# Learned estimates of DFT results for materials that may not exist

Calculations on amorphous Si41Nb30Hf29 oxide with ML-r²SCAN+rVV10 (remark: a learned potential made the glass) yield a density of 4.62 g/cm^3.

With ML-r²SCAN+rVV10, we obtain for Zr–Al–O–N glass (21.6 at.% Zr, 15 at.% Al, 58.3 at.% O and 5.1 at.% N) (remark: a learned potential made the glass) a Young's modulus of 147 GPa.

Calculations on amorphous ScSmO3 on 4H-SiC with ML-r²SCAN with hybrid band edges (remark: a learned potential made the glass; this method failed a lab check; 4f levels left out) yield a conduction band offset (CBO, the insulator relative to the semiconductor) of 0.18 eV.

Calculations on InZr2(PO4)3 (R-3c) with ML-r²SCAN+U yield an E_f of -2.90 eV/atom.

Calculations on a Fr vacancy in Fr2PtSb2 (Cmcm) with ML-r²SCAN with HSE06 band edges (remark: further charges may be stable) yield a (0/+) donor level above the valence band of 0.10 eV.

With ML-DFT-r2SCAN, we obtain for the Co3Ir/a-Al2O3 interface, with 7 interfacial O atoms per nm² (remark: a learned potential made the glass) a work per unit area to separate the interface without relaxation of 1.90 J/m^2.

With ML-r²SCAN with HSE06 band edges, we obtain for GaSb(110) contacted by AgZn (remark: this method failed a lab check) a Schottky barrier to the conduction band of 0.46 eV.

Calculations on LiScU2O4Cl8 (C2/m) with ML-r²SCAN+rVV10 (remark: without LO-TO splitting) yield a highest optical phonon frequency at Γ of 885 1/cm.

Calculations on amorphous Sb23W23Te54 with ML-DFT-r2SCAN (remark: a learned potential made the glass) yield an εs of 25.7.

With ML-r²SCAN with HSE06 band edges, we obtain for NbSn2 on ZnO(10-10) (remark: this method failed a lab check) a Schottky barrier to the conduction band of -0.09 eV.

Calculations on Al on Ti's site in Hf2TiS6 (C2/m) with ML-r²SCAN+rVV10 with HSE06 band edges (remark: further charges may be stable) yield a (-/0) acceptor level above the valence band of 0.03 eV.

With ML-DFT-r2SCAN, we obtain for Cu6CrO8 (P-1) an E_f of -0.96 eV/atom.